Surrogate-model predictions

{"compound": "zinc-blende GaAs", "system": "interstitial palladium (Pd_i) diffusion, q = 0", "method": "ML-r2SCAN", "migration barrier [eV]": 0.3}
{"compound": "diamond cubic Si", "system": "germanium–lithium complex (Ge_Si–Li_Si)", "method": "ML-predicted HSE06", "remark": "shallow levels aren't counted", "transition level above valence band (+1/0) [eV]": 0.11}
{"compound": "HfO2", "space_group": "Pca21", "system": "silver–hydrogen complex (Ag_Hf–H_i)", "method": "ML-estimated HSE06", "binding energy (positive if they attract) (between neutral defects) [eV]": 5.37}
{"compound": "4H-SiC", "space_group": "P63mc", "system": "Al on Si's site next to Zn on Si's site", "method": "ML-predicted HSE06", "remark": "shallow levels aren't counted", "transition level above valence band (0/-1) [eV]": 0.36}
{"compound": "hexagonal La2O3", "system": "manganese–nickel complex (Mn_La–Ni_i)", "method": "ML-estimated HSE06", "binding energy (positive if they attract) (Mn_La(-1) + Ni_i(0) → Mn_La–Ni_i(-1)) [eV]": 0.91}
{"compound": "wurtzite GaN", "space_group": "P63mc", "system": "copper–germanium complex (Cu_Ga–Ge_Ga)", "method": "ML-HSE06", "binding energy (positive if they attract) (Cu_Ga(0) + Ge_Ga(+1) → Cu_Ga–Ge_Ga(+1)) [eV]": 0.14}
{"compound": "corundum Al2O3", "system": "interstitial sulfur (S_i) diffusion, q = 0", "method": "surrogate r2SCAN", "migration barrier [eV]": 1.47}
{"compound": "wurtzite AlN", "space_group": "P63mc", "system": "arsenic–tin complex (As_N–Sn_Al)", "method": "estimated HSE06", "binding energy (positive if they attract) (As_N(+2) + Sn_Al(+1) → As_N–Sn_Al(+3)) [eV]": -0.9}
{"compound": "β-Ga2O3", "space_group": "C2/m", "system": "As on Ga's site next to interstitial N", "method": "surrogate HSE06", "binding energy (positive if they attract) (As_Ga(+2) + N_i(-1) → As_Ga–N_i(+1)) [eV]": 1.58}
{"compound": "baddeleyite (ZrO2)", "system": "titanium–copper complex (Ti_Zr–Cu_i)", "method": "estimated HSE06", "binding energy (positive if they attract) (Fermi level at the conduction band's bottom) [eV]": 0.16}
{"compound": "cubic In2O3", "system": "potassium–lanthanum complex (K_In–La_In)", "method": "ML-HSE06", "remark": "shallow levels aren't counted", "transition level above valence band (+1/0) [eV]": 0.53}
{"compound": "anatase TiO2", "system": "niobium–chlorine complex (Nb_Ti–Cl_i)", "method": "ML-HSE06", "remark": "shallow levels aren't counted", "transition level above valence band (+2/+1) [eV]": 2.62}
{"compound": "B4 ZnO", "system": "silver–titanium complex (Ag_Zn–Ti_Zn)", "method": "estimated HSE06", "binding energy (positive if they attract) (Ag_Zn(0) + Ti_Zn(+2) → Ag_Zn–Ti_Zn(+2)) [eV]": 0.29}
{"compound": "rock-salt MgO", "system": "iron–vacancy pair moving on the magnesium sublattice, q = -2", "method": "surrogate r2SCAN", "migration barrier [eV]": 2.04}
{"compound": "ordered crystalline InGaZnO4", "system": "interstitial boron (B_i) diffusion, q = -1", "method": "ML-r2SCAN", "migration barrier [eV]": 1.49}
{"compound": "AlAs", "space_group": "F-43m", "system": "vanadium migration by the interstitial mechanism, zinc-blende, charge 0", "method": "estimated r2SCAN", "migration barrier [eV]": 1.49}
{"compound": "α-quartz SiO2", "space_group": "P3221", "system": "silver–gallium complex (Ag_Si–Ga_O)", "method": "ML-predicted HSE06", "remark": "shallow levels aren't counted", "transition level above valence band (-1/-2) [eV]": 5.2}